Machine-learning estimates, not calculations

compound	functional	remark	ideal work of separation [J m⁻²]
As(0001) (R-3m) grown on Sr2NBr(0001) (R-3m)	estimated r2SCAN+rVV10	this method failed a lab check: work of separation	0.23
Pnna BiNbO4(010) on I4/mcm Ba3SiO5(110)	estimated r2SCAN+rVV10	-	1.49
GaS(0001) (P63/mmc) grown on CaTe(100) (Fm-3m)	estimated r2SCAN+rVV10	-	0.23
TaN(10-10) (P-62m) grown on ScSi(111) (Cmcm)	estimated r2SCAN+rVV10	-	3.11